A fitted model's guesses for real and hypothetical materials

With ML-r2SCAN+rVV10, we obtain for P63/mmc BaAgP(10-10) on Fm-3m HgF2(100) (remark: this method failed a lab check) a work of separation of 2.01 J/m².
With ML-r2SCAN+rVV10, we obtain for P4/mmm NbRu(101) on Pm-3m RuAl(110) (remark: this method failed a lab check) a work of separation of 5.12 J/m².
With ML-r2SCAN+rVV10, we obtain for rhombohedral InGaZnO4(11-20)/cubic ZrB12(111) (remark: this method failed a lab check) a work of separation of 2.46 J/m².
With ML-r2SCAN+rVV10, we obtain for hexagonal CuScO2(11-20)/cubic CuCl(110) (remark: this method failed a lab check) a work of separation of 0.92 J/m².
With ML-r2SCAN+rVV10, we obtain for trigonal ZrS2(0001)/orthorhombic LaRh(010) (remark: this method failed a lab check) a work of separation of 1.56 J/m².
Calculations on orthorhombic LaFeO3(100)/orthorhombic Ca3SiO(110) with ML-r2SCAN+rVV10 (remark: this method failed a lab check) yield a work of separation of 1.67 J/m².
Calculations on Fm-3m BaSe(100) on Pm-3m SrGeO3(100) with ML-r2SCAN+rVV10 (remark: this method failed a lab check) yield a work of separation of 0.91 J/m².
With ML-r2SCAN+rVV10, we obtain for trigonal CaZn2As2(10-11)/orthorhombic ScGe2(010), fit 2 (remark: this method failed a lab check) a work of separation of 1.31 J/m².